Estimated by a model fitted to DFT

ML-estimated r2SCAN+rVV10 run on molybdenum mononitride (10-10)/chromium tetraboride (101) finished: work of separation W_sep = 4.21 J m⁻²
ML-estimated r2SCAN+rVV10 run on R-3m NaYS2(0001) on C2/m ZnV2O6(001) finished: work of separation W_sep = 0.35 J m⁻²
ML-estimated r2SCAN+rVV10 run on TiTc(110)/titanium nitride (100) finished: work of separation W_sep = 2.79 J m⁻²
ML-estimated r2SCAN+rVV10 run on CaMg2As2(10-11)/La2GeI2(0001) finished: work of separation W_sep = 0.29 J m⁻²
ML-estimated r2SCAN+rVV10 run on platinum diphosphide (100)/magnesium germanium arsenide (100) finished: work of separation W_sep = 1.54 J m⁻²
ML-estimated r2SCAN+rVV10 run on Ta2Te3(20-1)/rubidium chloride (100) (remark: this method failed a lab check: work of separation) finished: work of separation W_sep = 0.22 J m⁻²
ML-estimated r2SCAN+rVV10 run on thorium monotelluride (110)/antimony selenide (101) (remark: this method failed a lab check: work of separation) finished: work of separation W_sep = 1.41 J m⁻²
ML-estimated r2SCAN+rVV10 run on ThRh3(100)/lanthanum dihydride (111) finished: work of separation W_sep = 3.52 J m⁻²
ML-estimated r2SCAN+rVV10 run on praseodymium oxyselenide (0001)/sodium sulfide (111) finished: work of separation W_sep = 0.37 J m⁻²
ML-estimated r2SCAN+rVV10 run on copper zinc germanium sulfide (001)/lanthanum nitride (100) finished: work of separation W_sep = 1.42 J m⁻²
ML-estimated r2SCAN+rVV10 run on barium chloride (001)/beryllium telluride (111)B finished: work of separation W_sep = 0.58 J m⁻²
ML-estimated r2SCAN+rVV10 run on calcium peroxide (001)/MgO2H2(0001) finished: work of separation W_sep = 0.41 J m⁻²
ML-estimated r2SCAN+rVV10 run on AuSn4(010)/iridium oxide (110) finished: work of separation W_sep = 2.34 J m⁻²
ML-estimated r2SCAN+rVV10 run on nickel(111)/scandium monogermanide (111) finished: work of separation W_sep = 3.24 J m⁻²
ML-estimated r2SCAN+rVV10 run on dirhodium phosphide (111)/dizirconium silicide (001) finished: work of separation W_sep = 4.12 J m⁻²
ML-estimated r2SCAN+rVV10 run on bismuth oxide (010)–cobalt(0001) interface (remark: this method failed a lab check: a work of adhesion's change between two substrates) finished: work of separation W_sep = 1.15 J m⁻²
ML-estimated r2SCAN+rVV10 run on cobalt disilicide (110)/Ta4AlC3(0001) finished: work of separation W_sep = 4.55 J m⁻²
ML-estimated r2SCAN+rVV10 run on TaNi2(110)/diplatinum silicide (100) finished: work of separation W_sep = 3.94 J m⁻²
ML-estimated r2SCAN+rVV10 run on molybdenum digermanide (001)/CaAg(010) finished: work of separation W_sep = 2.07 J m⁻²
ML-estimated r2SCAN+rVV10 run on tantalum nitride (10-11) (P-6m2)/TaNi3(010) finished: work of separation W_sep = 4.7 J m⁻²
ML-estimated r2SCAN+rVV10 run on palladium diarsenide (100)/thulium oxyiodide (001) (remark: this method failed a lab check: work of separation) finished: work of separation W_sep = 0.31 J m⁻²
ML-estimated r2SCAN+rVV10 run on tungsten disilicide (001)/SnF3(100) (remark: this method failed a lab check: work of separation) finished: work of separation W_sep = 0.89 J m⁻²
ML-estimated r2SCAN+rVV10 run on LaSb5O12(10-14)/ferroelectric orthorhombic zirconia(110) finished: work of separation W_sep = 1.38 J m⁻²
ML-estimated r2SCAN+rVV10 run on tin(100)/aluminum antimonide (111)B (remark: this method failed a lab check: work of separation) finished: work of separation W_sep = 0.95 J m⁻²